None of the values below was calculated or measured; each is a machine-learned estimate of what the named method would yield. Some random noise has been added.

For the binding energy (positive = bound) for neutral defects of a pair made of a hafnium interstitial defect and a manganese interstitial defect (Hf<sub>i</sub>–Mn<sub>i</sub>) in gallium phosphide (GaP), ML-predicted HSE06 yields 1.5 eV.
Entry for Mo(110)/Co-terminated CoSi(111) with 9.0e14 Cl atoms per square centimetre between film and substrate (remark: this method has passed no lab check, and failed one on pairs that react): ML-predicted r2SCAN+rVV10 relaxed separation work = about 0.6 J m⁻².
For a complex of substitutional sodium on the silicon site and the vanadium interstitial in zincblende Si₀.₅Ge₀.₅ (F4̄3m, chemically ordered alloy), the binding energy (positive if they attract) (between neutral defects) at the ML-predicted HSE06 level of theory is about 2.4 eV.
For a single O interstitial at the interface that Si(110) forms with PdGa5 (remark: an idealized interface), ML-predicted r²SCAN gives the interfacial segregation energy (energy at the preferred interface site, taking the semiconductor interior as zero) as about -0.6 eV.
What does ML-predicted HSE06 give for the complex binding energy (positive means attraction) for neutral pair from neutral constituents of a $\mathrm{Ni_{i}}$-$\mathrm{Ta_{i}}$ pair in Ge? 1.3 eV.
We consider a Sn-on-Si substitution complexed with a Pt-on-Ge substitution in zincblende Si0.5Ge0.5 (#216, alloy in an ordered configuration), for which the ML-predicted HSE06 binding energy Eb (neutral pair from neutral constituents, positive if bound) is about -0.1 eV.
Based on ML-predicted r²SCAN, the interfacial segregation energy (energy at the preferred interface site, taking the semiconductor interior as zero) for Bi on the Ge sublattice sitting between the NiAs2 film and the Ge(100) surface (remark: an idealized interface) is estimated at -1.8 eV.
Note on the Au-Fe pair (Au_Zn–Fe_i) in B4 ZnO: binding energy (positive if they attract) (between neutral defects) with ML-predicted HSE06 is 3.3 eV.
